ML-r²SCAN gives OsLaRa2O6 (Fm-3m) a formation energy from the elements of -2.64 eV per atom.
ML-r²SCAN gives crystalline Ta3HfC4 on amorphous Al2O3 with 4.5 O/nm² between them (remark: a learned potential made the glass; this method failed a lab check) an EWF of 4.03 eV.
ML-r2SCAN+rVV10 with HSE06 band edges gives WSe2 monolayer supported on Td-MoTe2 (remark: this method failed a lab check) a Schottky barrier to the conduction band of 1.21 eV.
ML-r²SCAN gives the interface between crystalline Ru3TaC4 and ZrO2 (remark: a learned potential made the glass) a rigid work of separation of 1.73 J m-2.